Machine-learning estimates for known or invented materials (not first-principles results)

compound; space group; functional; vibrational free energy (1000 K) [meV/atom]
PbAsO2F; Cmcm; ML-r2SCAN; -340